Formula; Symmetry; Functional; Result
I41/amd HfSiO4(100) on Pnnm RuSb2(010); -; ML-r2SCAN+rVV10 with HSE06 band edges; valence band offset (HfSiO4 relative to RuSb2) -3.8 eV
monoclinic NbGa6; No. 15; ML-r2SCAN; Drude plasma frequency 4.0 eV